Estimated by a model fitted to DFT

silicon, As_Si-Cr_i complex by surrogate HSE06 => binding energy of the complex formed via As_Si(+1) + Cr_i(+1) → As_Si–Cr_i(+2) -0.41 eV